ML-r²SCAN+rVV10 gives tetragonal AuBr(001) on an orthorhombic Pd<sub>7</sub>Se<sub>4</sub>(010) substrate, fit 2 (remark: this method failed a lab check) a W<sub>sep</sub> of 0.5 J/m^2. ML-r²SCAN predicts that ThScZrP<sub>2</sub>ON (R3m, no. 160) has an average electron effective mass of 0.5 mₑ.